# Learned estimates of DFT results for known or invented materials (not simulated directly)

trigonal Ga$_{2}$Ru$_{3}$Mg (space group No. 164) by ML-r²SCAN -> Debye temperature T$_{D}$ 444 K
tetragonal NiY$_{2}$Sb$_{2}$ (space group No. 115) by ML-r²SCAN -> Debye temperature T$_{D}$ 309 K
tetragonal AuHf$_{2}$Ca$_{3}$Sr$_{51}$Ba$_{3}$ (space group No. 99) by ML-r²SCAN -> Debye temperature T$_{D}$ 139 K
orthorhombic Rh$_{2}$Pd$_{7}$Mg$_{20}$Y$_{3}$ (space group No. 71) by ML-r²SCAN -> Debye temperature T$_{D}$ 299 K